F-43m ZnS(110) on P63mc CdSe(10-10) by ML-r2SCAN+rVV10 with HSE06 band edges -> barrier height for holes going from ZnS to CdSe -0.50 eV
Nd2O2Se (01-11) [P-3m1]/Mg2Ge (110) [Fm-3m] heterostructure by ML-r2SCAN+rVV10 with HSE06 band edges (remark: 4f levels left out) -> barrier height for holes going from Nd2O2Se to Mg2Ge -2.08 eV
AuBr (001) [P42/ncm]/Zn3Mo2O9 (001) [P21/m] heterostructure by ML-r2SCAN+rVV10 with HSE06 band edges -> barrier height for holes going from AuBr to Zn3Mo2O9 1.34 eV
ZrO2 (001) [P42/nmc]/SrNb2O6 (011) [P21/c] heterostructure by ML-r2SCAN+rVV10 with HSE06 band edges -> barrier height for holes going from ZrO2 to SrNb2O6 -0.81 eV
PbS (110) [Fm-3m]/K3Bi (0001) [P63/mmc] heterostructure by ML-r2SCAN+rVV10 with HSE06 band edges -> barrier height for holes going from PbS to K3Bi -0.50 eV
Na2HgO2 (001) [I4/mmm]/MgCN2 (01-12) [R-3m] heterostructure by ML-r2SCAN+rVV10 with HSE06 band edges -> barrier height for holes going from Na2HgO2 to MgCN2 0.42 eV
Ge2ON2 (110) [Cmc21]/Li2CeP2 (0001) [P-3m1] heterostructure by ML-r2SCAN+rVV10 with HSE06 band edges -> barrier height for holes going from Ge2ON2 to Li2CeP2 -1.79 eV
Cu3TaTe4 (110) [P-43m]/AlInAs2 (100) [P-4m2] [zincblende (110)] heterostructure by ML-r2SCAN+rVV10 with HSE06 band edges -> barrier height for holes going from Cu3TaTe4 to AlInAs2 0.18 eV